Calculated results with some random noise added

approximate HSE06 run on monoclinic HfO2 (space group P21/c), W on Hf's site next to Zr on Hf's site (remark: some electrons of W_Hf–Zr_Hf(-3) may be the host's own; some electrons of W_Hf(-3) may be the host's own) finished: pair binding energy (W_Hf(-3) + Zr_Hf(0) → W_Hf–Zr_Hf(-3)) = 0.01 eV